Estimated by a model fitted to DFT

Compound, Space group, System, Method, Remark, Result
HfO₂ (hafnium oxide), No. 29, B_Hf-W_Hf, ML-HSE, shallow levels aren't counted, transition level (-6/-7) above Ev 5.95 eV
4H-silicon carbide, No. 186, K_Si-Vac_Si, estimated HSE, -, binding energy Eb for K_Si⁺¹ + Vac_Si⁰ → (K_Si-Vac_Si)⁺¹ (energy released on pairing) 3.02 eV